Rough figures, taken from calculations and perturbed at random

## quartz-type germania, phosphorus-yttrium pair (P_Ge–Y_Ge)
approximate hybrid DFT (HSE06) results
transition level below conduction band (+1/0): 4.38 eV

## diamond cubic silicon (Fd3̄m), gold-lithium pair (Au_Si–Liᵢ)
approximate hybrid DFT (HSE06) results
transition level below conduction band (0/-1): 0.97 eV

## HfZrO4 (Pc), F on O's site next to N on O's site, an ordered alloy
approximate hybrid DFT (HSE06) results
transition level below conduction band (+2/0): 3.74 eV

## β-silicon nitride, hafnium-vacancy pair (Hf_Si–v_N)
approximate hybrid DFT (HSE06) results
transition level below conduction band (-2/-3): -0.03 eV